Output of a DFT surrogate for materials that may not exist.

We ran ML-r²SCAN+rVV10 on cadmium(0001) in contact with Sn-terminated zirconium tin carbide (0001) (remark: this method failed a lab check) and found that its interfacial work of separation is 1.36 J/m2.